Formula & Symmetry & Case & Theory & Remark & Result \\
\hline
Ti$_{5}$CP$_{4}$ & R3m & - & ML-r2SCAN meta-GGA & - & unscreened plasma frequency ω$_{p}$ from the r²SCAN functional 2.9 eV \\
P2/c ZnWO$_{4}$(010)/Ia$\bar{3}$ La$_{2}$O$_{3}$(110) & - & - & ML-r²SCAN+rVV10 & this method failed a lab check & work per unit area to separate the interface into two free surfaces 1.2 J m⁻² \\
Ba6ScV6BiO16 & P4/mmm & - & ML-r2SCAN meta-GGA & - & E$_{f}$ -2.8 eV/atom \\
TiAl$_{2}$Cu$_{2}$ & R3m & - & ML-r2SCAN meta-GGA & - & E$_{f}$ -0.2 eV/atom \\
CuGa$_{2}$/4H-SiC(0001) interface & - & - & ML-r2SCAN meta-GGA & - & interfacial energy σ 1.4 J m⁻² \\
Fd-3m LaRh2(110) on Pm-3m Ca3PN(110) & - & - & ML-r²SCAN+rVV10 & this method failed a lab check & work per unit area to separate the interface into two free surfaces 2.1 J m⁻² \\
CaZnCoO$_{3}$ & P$\bar{1}$ & - & ML-r2SCAN meta-GGA & - & bulk modulus K 118 GPa \\
CaInVO$_{5}$ & C2/c & neutral oxygen-site vacancy, O-rich conditions & ML-r2SCAN meta-GGA & - & formation energy E$_{f}$ 3.7 eV \\
La$_{5}$Si$_{3}$/β-Ga$_{2}$O$_{3}$(001) interface & - & - & ML-r²SCAN with HSE06 band edges & this method failed a lab check & n-SBH -0.1 eV \\
Zn$_{6}$TeO$_{8}$ & Fm$\bar{3}$m & - & ML-r2SCAN meta-GGA & - & bulk modulus K 153 GPa \\
amorphous Al52La23Mg16Zr9 oxide & - & - & ML-r2SCAN meta-GGA & a learned potential made the glass & static dielectric constant 14 \\
Cmc2$_{1}$ K$_{2}$Se$_{3}$(100) deposited on P$\bar{3}$m1 CaMg$_{2}$N$_{2}$(0001) & - & - & ML-r²SCAN+rVV10 with HSE06 band edges & - & ΔE$_{v}$ (K$_{2}$Se$_{3}$ relative to CaMg$_{2}$N$_{2}$) -0.9 eV \\
CsNa$_{3}$BiBP$_{2}$ & Fdd2 & - & ML-r²SCAN+rVV10 & without LO-TO splitting & highest Γ-point phonon frequency 1033 cm⁻¹ \\
a-Se-Ga-S (23 at.% Ga and 14 at.% S, balance Se) & - & - & ML-r²SCAN+D3 & a learned potential made the glass & estimated band gap excluding tail states 1.3 eV \\
LiCuAsO$_{4}$ & P$\bar{1}$ & - & ML-r²SCAN+U & - & effective mass of a hole (m*$_{h}$) 8 m₀ \\
EuBaH5 & P212121 & - & ML-r2SCAN meta-GGA & - & conduction-band effective mass 4 m₀ \\
amorphous Se77Bi23 oxide & - & - & ML-r²SCAN+rVV10 & a learned potential made the glass & material density 5.2 g/cc \\
Mn15Si4 & I-43d & - & ML-r2SCAN meta-GGA & - & estimated energy gap 0.0 eV \\
Pt(111) on top of LaAlO$_{3}$(10$\bar{1}$0) (rhombohedral perovskite type) & - & - & ML-r²SCAN+rVV10 with HSE06 band edges & - & n-SBH 2.8 eV \\
β-AlLuO3/β-Al1.5In0.5O3 on β-Al0.75In0.5Ga0.75O3(001) & - & - & an ML model of a dielectric-dependent hybrid+SOC & this method failed a lab check & ΔE$_{v}$ (β-AlLuO$_{3}$ relative to β-Al$_{1.5}$In$_{0.5}$O$_{3}$) 0.5 eV \\
a-(Hf$_{0.86}$Si$_{0.14}$)O$_{2}$ & - & - & ML-r2SCAN meta-GGA & a learned potential made the glass & static dielectric constant 16 \\
Sr6YMn(AuO3)6 & P-1 & at 300 K & ML-r²SCAN+U & - & isotopically pure lattice thermal conductivity 2.9 W/m·K \\
RbSbF$_{4}$ (210) & P4/mcc & from the bulk band edges & ML-r2SCAN meta-GGA & - & VBM depth below vacuum 6.7 eV \\
R-3m GaGeTe(0001) on P-3m1 PtTe2(0001) & - & - & ML-r²SCAN+rVV10 & this method failed a lab check & work per unit area to separate the interface into two free surfaces 0.3 J m⁻² \\